These calculated values have been blurred a little, so none is exact.

The approximate HSE06 + SOC data give the conduction-band offset (Al₀.₈₁₂₅Ga₀.₁₈₇₅As₀.₆₂₅P₀.₃₇₅ minus GaAs) for a GaAs/Al₀.₈₁₂₅Ga₀.₁₈₇₅As₀.₆₂₅P₀.₃₇₅ heterostructure (substrate: GaAs(001)) as 0.0 eV.
For reference, the approximate HSE06 + SOC conduction-band offset (Si₀.₁₂₅Ge₀.₈₇₅ minus In₀.₃₁₂₅Ga₀.₆₈₇₅P) for an In₀.₃₁₂₅Ga₀.₆₈₇₅P/Si₀.₁₂₅Ge₀.₈₇₅ heterostructure (substrate: GaAs(110)) (remark: this method failed a lab check: barrier for electrons) is about -0.5 eV.
We report the approximate HSE06 + SOC conduction-band offset (AlAs₀.₆₈₇₅P₀.₃₁₂₅ minus Al₀.₅Ga₀.₅As) for an Al₀.₅Ga₀.₅As/AlAs₀.₆₈₇₅P₀.₃₁₂₅ heterostructure (substrate: Al₀.₁₈₇₅Ga₀.₈₁₂₅As(001)) as -0.5 eV.
Turning to an In₀.₄₃₇₅Ga₀.₅₆₂₅P₀.₃₁₂₅Sb₀.₆₈₇₅/GaSb heterostructure (substrate: GaSb(001)), the approximate HSE06 + SOC conduction-band offset (GaSb minus In₀.₄₃₇₅Ga₀.₅₆₂₅P₀.₃₁₂₅Sb₀.₆₈₇₅) amounts to 0.55 eV.
In approximate dielectric-dependent hybrid + SOC, the conduction-band offset (β-AlIn₀.₂₅Ga₀.₇₅O₃ minus β-Al₀.₅Ga₁.₅O₃) associated with β-Al0.5Ga1.5O3/β-AlIn0.25Ga0.75O3 on β-AlGaO3(001) is -0.01 eV.
